{"formula": "BeNiO2", "sg": "No. 29", "xc": "ML-HSE06", "energy of formation [eV/atom]": -2.0}
{"formula": "Pt7Sc5Hf7Se20", "sg": "No. 157", "xc": "ML-r2SCAN", "energy of formation [eV/atom]": -1.4}
{"formula": "Sn2Mg5Ba", "sg": "No. 71", "xc": "ML-r2SCAN", "energy of formation [eV/atom]": -0.3}
{"formula": "UCa2Tl3Te6", "sg": "No. 12", "xc": "ML-r2SCAN+rVV10", "energy of formation [eV/atom]": -1.0}
{"formula": "AlPt8", "sg": "No. 139", "xc": "ML-r2SCAN", "energy of formation [eV/atom]": -0.3}
{"formula": "NiFe3Ca3NaO12", "sg": "No. 62", "xc": "ML-r2SCAN+U", "energy of formation [eV/atom]": -1.9}
{"formula": "CdSe", "sg": "No. 137", "xc": "ML-r2SCAN+rVV10", "energy of formation [eV/atom]": -0.7}
{"formula": "Cu4S2Cl5", "sg": "No. 2", "xc": "ML-r2SCAN", "energy of formation [eV/atom]": -0.6}
{"formula": "MnYSi2", "sg": "No. 11", "xc": "ML-r2SCAN", "energy of formation [eV/atom]": -0.6}
{"formula": "Li4CuAgAs2", "sg": "C2/m", "xc": "ML-r2SCAN", "energy of formation [eV/atom]": -0.6}
{"formula": "ReNaSiO6", "sg": "No. 14", "xc": "ML-r2SCAN", "energy of formation [eV/atom]": -2.3}
{"formula": "Au3Pd8Ag10Zn4", "sg": "No. 8", "xc": "ML-r2SCAN", "energy of formation [eV/atom]": -0.2}